Calculated results with some random noise added

wurtzite AlN (P63mc), complex of substitutional hafnium on the aluminum site and substitutional silicon on the aluminum site (Hf_Al–Si_Al)
functional: approximate HSE
remark: the host may rearrange around Hf_Al–Si_Al(-2)
(-2/-1) defect level above the top of the valence band: 5.23 eV

alpha-Al2O3, complex of substitutional lanthanum on the aluminum site and substitutional titanium on the aluminum site (La_Al–Ti_Al)
functional: approximate HSE
(-1/0) defect level below the bottom of the conduction band: 1.62 eV

wurtzite GaN, complex of substitutional indium on the gallium site and the fluorine interstitial (In_Ga–F_i)
functional: approximate HSE
remark: In_Ga–F_i(+1) is lower with its parts further apart; In_Ga–F_i can rearrange into a lower defect; the host may rearrange around In_Ga–F_i(+1); F_i can rearrange into a lower defect
association energy (In_Ga (q = 0) + F_i (q = +1) -> (In_Ga-F_i) (q = +1), energy cost of separating the pair): -0.37 eV

HfO2 (Pca21), Zr on Hf's site next to interstitial H
functional: approximate HSE
(-1/+1) defect level above the top of the valence band: 4.22 eV

4H-SiC (P63mc), Ga on Si's site next to Sc on Si's site
functional: approximate HSE
association energy (Ga_Si (q = 0) + Sc_Si (q = 0) -> (Ga_Si-Sc_Si) (q = 0), energy cost of separating the pair): 0.35 eV

ordered Hf0.5Zr0.5O2 (Pc), complex of substitutional aluminum on the zirconium site and substitutional carbon on the oxygen site (Al_Zr–C_O), an ordered alloy
functional: approximate HSE
remark: the host may rearrange around Al_Zr–C_O(+5); Al_Zr–C_O(+5) may not be converged
(+3/+5) defect level above the top of the valence band: 2.53 eV

beta-Ga2O3 (C2/m), N on O's site next to Sn on Ga's site
functional: approximate HSE
association energy (N_O (q = +1) + Sn_Ga (q = +1) -> (N_O-Sn_Ga) (q = +2), energy cost of separating the pair): -0.84 eV